Estimates, from a fitted model

compound | ML-estimated volume per atom [Å^3]
Ba2Cd2CoSe2O2, 21.3
Na2H4Ni, 11.35
Cd4Te6S13Cl6, 26.4
SeTeBiH3C5, 16.75
In6Cu7Ca4, 20.6
Cu4La3C13, 15.05
ZrSiTe4, 29.7
BiTiSe3, 24.5
Fe4Zn3LuO12, 10.17
ZnNa3PrPO7, 12.94
CuLi2H4S2O10, 9.63
Cd4CsSb3, 31.4
KRb2VO4, 19.32
Zr3O3Ge, 14.32
DyCo4B4, 9.95
LuNi2Ga, 15.04
FMnSbSr, 22.6
Ba3Li2C8N8O8, 12.08
Mg4Si6Pb6Cl2O21, 14.53
H2ClO2F3, 12.26
AgMo5.52Sb0.48Br13, 27.4
In3CsSe2O6F6, 16.40
FeLi2H2F5O, 10.03
BaVIrO6, 14.73